Compound & Symmetry & System & Theory & Remark & Result \\
\hline
Ta₂Te₃ in bilayer form & - & - & ML-r2SCAN+rVV10 & this method failed a lab check & separation energy per unit area 0.352 J/m2 \\
glassy Si₅₀N₁₄O₁₀H₂₆ (at.%, 2.550 g/cc) & - & - & ML-DFT-r2SCAN & a learned potential made the glass & zero-frequency dielectric constant 11.3 \\
Ca8Gd15AuO32 & C2/m & - & ML-DFT-r2SCAN & - & shear modulus μ 41.7 GPa \\
Fe4Pd3 & R-3m & (01-12) surface & ML-DFT-r2SCAN & - & electron work function 4.49 eV \\
interface between ZrNi₃ and InAlP₂(110) & - & - & ML-DFT-r2SCAN & - & γ_int 0.53 J/m2 \\
interface between HfSi and AlP(110) & - & - & ML-DFT-r2SCAN & - & γ_int 1.03 J/m2 \\
Ta3Te5 & P-31m & - & ML-r2SCAN+D4 & - & bulk modulus K 46.8 GPa \\
LiCa₃HgH₆IrPb (1 0 -1) surface & Pm, #6 & from the bulk band edges & ML-DFT-r2SCAN & - & E_vac − E_VBM 3.55 eV \\
glassy Ta₂O₅–Al₂O₃–ZrO₂ (64.9 mol% Ta₂O₅, 15.3 mol% Al₂O₃, 19.8 mol% ZrO₂) & - & - & ML-r2SCAN with HSE06's shift & a learned potential made the glass; this method failed a lab check & estimated Tauc gap 4.76 eV \\
BaCuZn₂ & Cmcm, #63 & - & ML-DFT-r2SCAN & - & enthalpy of formation -0.18 eV atom⁻¹ \\
LiPdH₃ & Pm-3m, #221 & - & ML-DFT-PBEsol & - & shear modulus μ 43.5 GPa \\
HfPt₃Cu₂Au₁₂ & P3m1, #156 & - & ML-DFT-PBEsol & - & bulk modulus K 184 GPa \\